Machine-learning estimates, not calculations

When a cubic ScRh$_{3}$(100)/cubic palladium(100) stack is calculated with ML-estimated r2SCAN+rVV10, the ideal work of separation (W$_{sep}$) is 4.83 J m⁻².

We ran ML-estimated r2SCAN+rVV10 on an orthorhombic barium cerate (010)/orthorhombic palladium disulfide (001) stack and found that its ideal work of separation (W$_{sep}$) is 0.72 J m⁻².

When a monoclinic alumina(100)/orthorhombic germanium monosulfide (100) stack is calculated with ML-estimated r2SCAN+rVV10, the ideal work of separation (W$_{sep}$) is 0.4 J m⁻².

When an orthorhombic YGe$_{3}$(001)/hexagonal niobium nitride (10-10) stack is calculated with ML-estimated r2SCAN+rVV10, the ideal work of separation (W$_{sep}$) is 1.56 J m⁻².